Estimates for ideal, clean interfaces

hexagonal Co(10$\bar{1}$0)/rhombohedral Sb$_{2}$Te$_{2}$Se(0001) interface by estimated r2SCAN+rVV10 (remark: this method failed a lab check: work of separation) -> work of separation 1.32 J/m²
tetragonal Nb$_{4}$O$_{5}$(201)/β-Co(111) interface by estimated r2SCAN+rVV10 -> work of separation 2.67 J/m²
CrSi2-type NbGe$_{2}$(10$\bar{1}$0)/cubic ThO$_{2}$(110) interface by estimated r2SCAN+rVV10 (remark: this method failed a lab check: work of separation) -> work of separation 1.49 J/m²
cubic MgPd(110)/face-centered cubic Au(100) interface by estimated r2SCAN+rVV10 -> work of separation 2.69 J/m²
film of Ru(0001) on MoSi-terminated A15-type Mo$_{3}$Si(001) by estimated r2SCAN+rVV10 (remark: this method has passed no lab check, and failed one on pairs that react) -> work of separation 4.91 J/m²
D019 Ti$_{3}$Al(0001)/CsCl-type HoRh(111) interface by estimated r2SCAN+rVV10 -> work of separation 3.68 J/m²
hexagonal MgTe(10$\bar{1}$0)/hexagonal CdSe(11$\bar{2}$0) interface by estimated r2SCAN+rVV10 -> work of separation 0.43 J/m²
orthorhombic TiSi(110)/brownmillerite Ca$_{2}$Al$_{2}$O$_{5}$(010) interface by estimated r2SCAN+rVV10 (remark: this method failed a lab check: work of separation) -> work of separation 1.83 J/m²
Fd-3m Fe3O4(100) on Pn-3m Cu2O(110) by estimated r2SCAN+rVV10 (remark: this method failed a lab check: work of separation) -> work of separation 1.46 J/m²
rhombohedral CdCN$_{2}$(01$\bar{1}$2)/rhombohedral NaInS$_{2}$(10$\bar{1}$4) interface by estimated r2SCAN+rVV10 -> work of separation 0.46 J/m²
face-centered cubic Pb(100)/B2 PrCd(100) interface by estimated r2SCAN+rVV10 -> work of separation 1.72 J/m²
Fm-3m Rh(100) on Pnma NiGe(011) by estimated r2SCAN+rVV10 -> work of separation 3.75 J/m²